formula  symmetry  method  estimated VBM–CBM gap [eV]
NaLiTiNiO4  I4/mmm  ML-r²SCAN+U  2.5